Rough figures, taken from calculations and perturbed at random.

The value we adopt for the approximate r2SCAN+rVV10 ideal work of separation of Bi(0001) on a NaCl(110) substrate (remark: this method failed a lab check: a work of adhesion's change between two substrates) is 0.3 J/m².
Question: For CoAl(110) on a NbN(110) substrate, what is the ideal work of separation in approximate r2SCAN+rVV10? Answer: 2.8 J/m².
Based on approximate r2SCAN+rVV10, the ideal work of separation for a Ta₂C(0001) (P3̄m1)/Re(0001) (P6₃/mmc) junction is estimated at 6.2 J/m².
Density functional theory with approximate r2SCAN+rVV10 puts the ideal work of separation for a Cr₂AlC(0001) (P6₃/mmc)/LiGa(111) (Fd3̄m) junction at 3.0 J/m².
The short answer is that the approximate r2SCAN+rVV10 ideal work of separation for a ScAl₃(111) (Pm3̄m)/WSe₂(0001) (P6₃/mmc) junction (remark: this method failed a lab check: work of separation) is 0.86 J/m².
Checked the approximate r2SCAN+rVV10 ideal work of separation for Sb(0001) on a VN(110) substrate and got 1.57 J/m².
Approximate r2SCAN+rVV10 | a SrTl(110) (Pm3̄m)/YSi(010) (Cmcm) junction | ideal work of separation | about 1.43 J/m²
The ideal work of separation obtained with approximate r2SCAN+rVV10 for P63/m Si3N4(10-10) on R-3m Bi2Te2Se(0001) is about 0.92 J/m².
Result for a Zr₅Al₃C(101̄0) (P6₃/mcm)/LaAlO₃(011̄2) (R3̄c) junction (remark: this method failed a lab check: work of separation), approximate r2SCAN+rVV10 level, ideal work of separation: about 1.67 J/m².
Question: For Ca(001) on TiC(001) (rock salt structure), what is the ideal work of separation in approximate r2SCAN+rVV10? Answer: 1.7 J/m².
In this work, the ideal work of separation for a LuMg(100) (Pm3̄m)/In₂S₃(001) (I4₁/amd) junction (remark: this method failed a lab check: work of separation) at the approximate r2SCAN+rVV10 level is about 2.94 J/m².
The predicted ideal work of separation for an Ag₂SiS₃(001) (P2₁/c)/MgF₂(100) (P4₂/mnm) junction, using approximate r2SCAN+rVV10, is 0.5 J/m².
When a NbGe₂(101̄0) (P6₂22)/Ni₃B(001) (Pnma) junction is treated with approximate r2SCAN+rVV10, the ideal work of separation is 3.90 J/m².
The ideal work of separation for a Ta₅B₆(010) (Cmmm)/TaNi₂(001) (I4/mmm) junction, according to approximate r2SCAN+rVV10, is 5.6 J/m².
Checked the approximate r2SCAN+rVV10 ideal work of separation for a BaTiO₃(112̄0) (R3m)/SiSe₂(010) (Ibam) junction and got about 0.24 J/m².
In this work, the ideal work of separation for P63mc GaN(0001)A on P-3m1 Tm2O2S(0001) at the approximate r2SCAN+rVV10 level is 2.46 J/m².
